- indium arsenide [F-43m, no. 216], Au replacing In, growth conditions most conducive to defect formation: ML-r²SCAN with HSE06 band edges (remark: further charges may be stable) defect formation energy at mid-gap 1.7 eV
- platinum diselenide [P2₁/c, no. 14], Se vacancy, growth conditions most conducive to defect formation: ML-r²SCAN+rVV10 with HSE06 band edges (remark: further charges may be stable) defect formation energy at mid-gap 1.8 eV
- Ti2Ni2GaSb [I-42d], O on Sb's site, in the growth that favours it most: ML-r²SCAN with HSE06 band edges (remark: further charges may be stable) defect formation energy at mid-gap 5.6 eV
- MoCa₃O₆ [R-3, no. 148], Mo vacancy, growth conditions most conducive to defect formation: ML-r²SCAN with HSE06 band edges (remark: further charges may be stable) defect formation energy at mid-gap 7.8 eV
- Ge₂TeSe [Pm, no. 6], Ne in an interstitial position: an ML model of the study of a defect (r²SCAN+rVV10, against HSE06's band edges) (remark: further charges may be stable) E_f(defect) at EF = (EV + EC)/2 for the most favorable chemical potentials 1.4 eV
- CdCu₂GeTe₂S₂ [C2, no. 5], Cd vacancy, growth conditions most conducive to defect formation: ML-r²SCAN+rVV10 with HSE06 band edges (remark: further charges may be stable) defect formation energy at mid-gap 0.8 eV
- Sc₂ZnO₄ [Fd-3m, no. 227], native O interstitial, growth conditions most conducive to defect formation: ML-r²SCAN with HSE06 band edges (remark: further charges may be stable) defect formation energy at mid-gap 2.9 eV
- AlGa₇As₈ [F-43m, no. 216], Ca replacing Al: an ML model of the study of a defect (r²SCAN, against HSE06's band edges) (remark: further charges may be stable) E_f(defect) at EF = (EV + EC)/2 for the most favorable chemical potentials 1.9 eV
- AlGaP₂ [I-42d, no. 122], Co replacing Ga, growth conditions most conducive to defect formation: ML-r²SCAN with HSE06 band edges (remark: further charges may be stable) defect formation energy at mid-gap 1.4 eV
- H2GeO3 [Cmc21], C on O's site, in the growth that favours it most: ML-r²SCAN with HSE06 band edges (remark: further charges may be stable) defect formation energy at mid-gap 5.1 eV
- Fe₄Mn₅Sb₂O₁₄ [P1, no. 1], Ni replacing Mn: an ML model of the study of a defect (r²SCAN, against HSE06's band edges) (remark: further charges may be stable) E_f(defect) at EF = (EV + EC)/2 for the most favorable chemical potentials 0.5 eV
- Cu₂Ba₂S₃ [C2/m, no. 12], Zn in an interstitial position: an ML model of the study of a defect (r²SCAN+rVV10, against HSE06's band edges) (remark: further charges may be stable) E_f(defect) at EF = (EV + EC)/2 for the most favorable chemical potentials 2.2 eV
- HfCa₂O₄ [Pbam, no. 55], Pm replacing Ca, growth conditions most conducive to defect formation: ML-r²SCAN with HSE06 band edges (remark: further charges may be stable) defect formation energy at mid-gap -1.5 eV
- magnesium orthostannate [Imma, no. 74], Al replacing Mg: an ML model of the study of a defect (r²SCAN, against HSE06's band edges, with one trapped carrier's self-interaction removed) (remark: further charges may be stable) E_f(defect) at EF = (EV + EC)/2 for the most favorable chemical potentials -0.9 eV
- In₂CuAsS₂ [I-4m2, no. 119], S vacancy, growth conditions most conducive to defect formation: ML-r²SCAN with HSE06 band edges (remark: further charges may be stable) defect formation energy at mid-gap 1.4 eV
- Ti₂Y₂GeO₉ [C2/m, no. 12], Y vacancy, growth conditions most conducive to defect formation: ML-r²SCAN with HSE06 band edges (remark: further charges may be stable) defect formation energy at mid-gap 3.3 eV